# Machine-learning estimates for materials that may not exist

We ran ML-r²SCAN on the platinum–lanthanum anti-site defect pair in La6CuGe6Pt [No. 12] (charge: 0) and found that its swap energy ΔE_swap for two nearby atoms is 3.68 eV. We ran ML-r2SCAN+rVV10 on the Co (0001)/Ti-terminated aluminium diboride-type TiB2 (0001) interface (remark: this method failed a lab check) and found that its work of separation is 5.24 J/m². We ran ML-r²SCAN on KBiTeS [No. 160] (temperature: 300) and found that its average lattice thermal conductivity κL at room temperature without isotope scattering (Boltzmann transport equation, r2SCAN) is 1.23 W/mK. We ran ML-r²SCAN on crystalline Mo3Ir in contact with amorphous Al2O3 (remark: a learned potential made the glass) and found that its work per unit area to separate the interface without relaxation is 2.46 J/m². We ran ML-r²SCAN on neutral V_Si in Be2SiON2 [No. 26] (Si-rich) and found that its formation energy E_f is 10.77 eV. We ran an ML model of the study of adsorption in HSE06+D4 (starting from r2SCAN's structures) on Na2Li14LaY7Zr16N32(001) [No. 6] and found that its HSE06+D4 adsorption energy of sulfur is -1.65 eV. When Nd on Mg's site in MgIn2SiN4 [P21/m] (in the growth that favours it most) is calculated with ML-r2SCAN with HSE06 band edges (remark: further charges may be stable), the formation energy (EF = Eg/2) is 0.61 eV. When the interface between Ta3Sn and Ge (001) is calculated with ML-r²SCAN, the specific interfacial energy is 0.80 J/m². We ran ML-r²SCAN on YSi4Pt5Pb2 [Pnnm] and found that its bulk elastic modulus is 128 GPa. We ran ML-r2SCAN+rVV10 on chromium phosphide(21-30) [No. 187] and found that its vacuum work function is 4.90 eV. When the (001) surface of Sc2Zn [I4/mmm] is calculated with ML-r²SCAN, the vacuum work function is 3.41 eV. When La4In3 [No. 139] is calculated with ML-r²SCAN, the estimated E_gap is 0.00 eV. We ran ML-HSE on Li_Be in BeSnAs2 [No. 122] (remark: further charges may be stable) and found that its (0/-1) level relative to the valence band maximum is 0.03 eV. When the (11-21) surface of PuNiIn [P-62m] is calculated with ML-RPBE, the adsorption energy of OH calculated with the RPBE functional is -1.26 eV. We ran ML-r²SCAN on an amorphous SiO2/HfO2 stack with an oxide layer whose cations are 75% praseodymium and 25% titanium (remark: a learned potential made the glass; this method failed a lab check; the HfO2 is largely crystalline) and found that its threshold voltage shift is -0.460 V. We ran ML-r²SCAN on Ra2B2O5 [P-1] (at 300 K) and found that its κ_lat without phonon-isotope scattering is 1.05 W/mK.